Properties predicted by machine learning for materials that may not exist.

compound, space group, theory, optical dielectric constant
CaMnO3, Pnma, ML-HSE06, 7.0